Estimated by a model fitted to DFT

ML-estimated r2SCAN+rVV10 gives a Co (0001)/TaSi$_2$ (10$\bar{1}$1) stack (remark: this method has passed no lab check, and failed one on pairs that react) an interfacial work of separation of 3.91 J m-2. ML-estimated r2SCAN+rVV10 gives Hf$_3$Te$_2$ (001) (I4/mmm) covered by SrSn$_2$As$_2$ (0001) (R$\bar{3}$m) an interfacial work of separation of 0.37 J m-2. ML-estimated r2SCAN+rVV10 gives Pm-3m BaMoO3(110) on I4/mmm Gd2BiO2(001) an interfacial work of separation of 2.14 J m-2. ML-estimated r2SCAN+rVV10 gives Cu$_3$Au (111) (Pm$\bar{3}$m) covered by Mn$_3$Ga (001) (I4/mmm) an interfacial work of separation of 3.01 J m-2. ML-estimated r2SCAN+rVV10 gives Fm-3m Co2MnSn(111) on P6422 TaSi2(0001) an interfacial work of separation of 4.69 J m-2. ML-estimated r2SCAN+rVV10 gives Li$_2$ZrF$_6$ (10$\bar{1}$0) (P$\bar{3}$1m) covered by Al (110) (Fm$\bar{3}$m) (remark: this method failed a lab check: work of separation) an interfacial work of separation of 0.21 J m-2. ML-estimated r2SCAN+rVV10 gives P3121 GaPO4(0001) on R-3 NiTiO3(0001) an interfacial work of separation of 2.46 J m-2. ML-estimated r2SCAN+rVV10 gives a Pt$_3$Sn (111)/Pd$_2$Si (0001) stack (remark: this method has passed no lab check, and failed one on pairs that react) an interfacial work of separation of 2.89 J m-2. ML-estimated r2SCAN+rVV10 predicts that P63/mmc V2AlC(0001) on I41/amd Sn(100) has an interfacial work of separation of 3.28 J m-2. ML-estimated r2SCAN+rVV10 gives Tc (10$\bar{1}$0) (P6$_3$/mmc) covered by MnGa (001) (P4/mmm) an interfacial work of separation of 4.58 J m-2. ML-estimated r2SCAN+rVV10 predicts that P-3m1 NiTe2(0001) on Pnnm OsP2(001) (remark: this method failed a lab check: work of separation) has an interfacial work of separation of 1.35 J m-2. ML-estimated r2SCAN+rVV10 predicts that Ga$_2$O$_3$ (10$\bar{1}$1) (R$\bar{3}$c) covered by SrWO$_4$ (001) (I4$_1$/a) has an interfacial work of separation of 1.04 J m-2. ML-estimated r2SCAN+rVV10 predicts that In (001) (I4/mmm) covered by Pt$_2$Si (112) (I4/mmm) has an interfacial work of separation of 2.29 J m-2. ML-estimated r2SCAN+rVV10 gives HfPdSn (110) (F$\bar{4}$3m) covered by PrCd (110) (Pm$\bar{3}$m) (remark: this method failed a lab check: work of separation) an interfacial work of separation of 2.39 J m-2. ML-estimated r2SCAN+rVV10 gives Fd-3m LiZn(111) on Pm-3m LaZn(110) an interfacial work of separation of 1.43 J m-2. ML-estimated r2SCAN+rVV10 gives Cs$_2$TeCl$_6$ (110) (Fm$\bar{3}$m) covered by YAlO$_3$ (001) (Pnma) an interfacial work of separation of 0.45 J m-2. ML-estimated r2SCAN+rVV10 predicts that Pt$_2$Ge (11$\bar{2}$1) (P$\bar{6}$2m) covered by Ag$_3$Sn (021) (Pmmn) has an interfacial work of separation of 2.11 J m-2. ML-estimated r2SCAN+rVV10 gives HgPo (100) (Fm$\bar{3}$m) covered by TiN (100) (Fm$\bar{3}$m) an interfacial work of separation of 1.35 J m-2. ML-estimated r2SCAN+rVV10 gives CdZnTe$_2$ (001) (P$\bar{4}$m2) [zincblende (100)] covered by HfN (100) (Fm$\bar{3}$m) (remark: this method failed a lab check: work of separation) an interfacial work of separation of 1.23 J m-2. ML-estimated r2SCAN+rVV10 gives MgTe (10$\bar{1}$0) (P6$_3$mc) covered by SrWO$_4$ (112) (I4$_1$/a) an interfacial work of separation of 0.9 J m-2. ML-estimated r2SCAN+rVV10 gives C2/m Ni3Sn4(001) on Pm-3m SrTl(100) an interfacial work of separation of 1.72 J m-2. ML-estimated r2SCAN+rVV10 predicts that VB$_2$ (10$\bar{1}$2) (P6/mmm) covered by RuB$_2$ (001) (Pmmn) has an interfacial work of separation of 4.16 J m-2. ML-estimated r2SCAN+rVV10 predicts that V$_3$B$_4$ (110) (Immm) covered by V$_2$GaC (10$\bar{1}$0) (P6$_3$/mmc) has an interfacial work of separation of 2.42 J m-2. ML-estimated r2SCAN+rVV10 predicts that RbLuS$_2$ (10$\bar{1}$4) (R$\bar{3}$m) covered by KTaO$_3$ (110) (Pm$\bar{3}$m) has an interfacial work of separation of 0.69 J m-2. ML-estimated r2SCAN+rVV10 gives NbGe$_2$ (0001) (P6$_2$22) covered by Zr$_2$InN (0001) (P6$_3$/mmc) an interfacial work of separation of 4.19 J m-2. ML-estimated r2SCAN+rVV10 gives V (100) (Im$\bar{3}$m) covered by SrAg$_5$ (10$\bar{1}$0) (P6/mmm) an interfacial work of separation of 2.48 J m-2. ML-estimated r2SCAN+rVV10 gives NaRhO$_2$ (0001) (R$\bar{3}$m) covered by ZrW$_2$ (111) (Fd$\bar{3}$m) (remark: this method failed a lab check: work of separation) an interfacial work of separation of 1.96 J m-2. ML-estimated r2SCAN+rVV10 predicts that NiAl (110) (Pm$\bar{3}$m) covered by NbGa$_3$ (112) (I4/mmm) has an interfacial work of separation of 2.61 J m-2. ML-estimated r2SCAN+rVV10 predicts that NaBiO$_3$ (0001) (R$\bar{3}$) covered by NdOCl (001) (P4/nmm) has an interfacial work of separation of 0.27 J m-2. ML-estimated r2SCAN+rVV10 gives Pt$_5$Se$_4$ (001) (P2$_1$/c) covered by Ti$_2$Se (110) (Pnnm) an interfacial work of separation of 3.06 J m-2. ML-estimated r2SCAN+rVV10 gives InAs (110) (F$\bar{4}$3m) covered by Os (0001) (P6$_3$/mmc) (remark: this method failed a lab check: work of separation) an interfacial work of separation of 2.44 J m-2. ML-estimated r2SCAN+rVV10 predicts that SrF$_2$ (111) (Fm$\bar{3}$m) covered by Hf$_2$Si (211) (I4/mcm) (remark: this method failed a lab check: work of separation) has an interfacial work of separation of 0.96 J m-2.